ML-r2SCAN predicts that Sr2RuInN (P4/mmm) has an average sound velocity of 2.81 km/s.

ML-r2SCAN+rVV10 gives ZrO2 (100) (Pca2_1) on Bi2MgO6 (100) (P4_2/mnm) a smallest cross-interface atomic separation of 1.99 Å.

ML-r2SCAN+SOC gives Hg3Te2I2 (C2/m) a r2SCAN-calculated gap including spin-orbit effects of 1.39 eV.

ML-r2SCAN predicts that CaAgMg2Sn2 (P-3m1) has a Poisson's ratio σ of 0.329.

ML-HSE06+SOC predicts that GaAs0.125N0.875/In0.6875Ga0.3125As on CdSe0.5Te0.5(001) has a predicted Eg(In0.6875Ga0.3125As) of 0.193 eV.

ML-r2SCAN gives WNiGa2 (Pnma) an absorptive part of the interband relative permittivity at 0.75 eV of 35.8.

ML-r2SCAN predicts that SrCuCoSi2 (I-4m2) has a square root of the mean-square Fermi velocity of 4.86 ×10⁵ m/s.

ML-r2SCAN gives BaMg6CoAg5Sn2 (P-3m1) an optical reflectivity R at 550 nm of 63.5 %.

ML-r2SCAN+rVV10 gives Ba3Y4O9 (R-3) an average sound velocity of 3.45 km/s.

ML-r2SCAN gives La3Sb2 (Immm) a hyperbolic bandwidth of 0.000 eV.

ML-r2SCAN+rVV10 predicts that amorphous Al0.76B0.15Si0.09Ox (remark: a learned potential made the glass) has an average nearest-neighbor bond length of 1.750 Å.

ML-r2SCAN gives BaCeMg5TeP (Amm2) a single-crystal elastic constant C13 of 24 GPa.